Approximate values: calculated results with some random noise added.

In approximate DFT-HSE06, the migration barrier along [0 0 1] associated with interstitial iron (Fe_i) diffusion in rutile tin dioxide (P42/mnm, #136, 2+ charge state, unpaired electrons: 4) (remark: In r2SCAN, at the highest saddle, a mostly filled level lies 0.29 eV above the host's conduction edge, so with that method's gap the defect may not hold this charge there) is about 0.51 eV.
The metastable (-/2-) level's depth below the conduction band minimum for a substitutional scandium impurity at the titanium site neighboring a substitutional aluminum impurity at the titanium site in tetragonal strontium titanate (remark: sensitive to the host's soft mode; the perfect host can distort, which the reference lacks), according to approximate DFT-HSE06, is about 2.90 eV.
If approximate HSE06+SOC is used for the interface of GaAs with In0.9375Al0.0625P, pseudomorphic on GaAs(001), the resulting conduction band lineup (In0.9375Al0.0625P measured from GaAs) is about 0.04 eV.
This section concerns the interface of AlAs0.9375P0.0625 with In0.625Al0.375P, pseudomorphic on GaAs(110), whose conduction band lineup (In0.625Al0.375P measured from AlAs0.9375P0.0625) in approximate HSE06+SOC is -0.1 eV.
With approximate r²SCAN+rVV10 with HSE06 band edges, the conduction band lineup (Mo0.5W0.5Te2 measured from HfS2) for a Mo0.5W0.5Te2/HfS2 van der Waals heterostructure (remark: unreliable, as it has next to no gap) is about 1.27 eV.
Going by approximate DFT-r2SCAN, the 3D migration barrier for vacancy-assisted diffusion of substitutional scandium on cadmium sites in zinc-blende cadmium telluride (F-43m, #216, 1- charge state) should be 0.70 eV.
The short answer is that the approximate DFT-HSE06 dopant energy at the interface relative to that in bulk Si0.75Ge0.25 for antimony occupying Ge or Si lattice sites at the interface of Si0.75Ge0.25 on (001)-oriented silicon (1.69×10¹⁴ cm⁻²) (remark: the alloy is an ordered stand-in) is 0.0 eV.
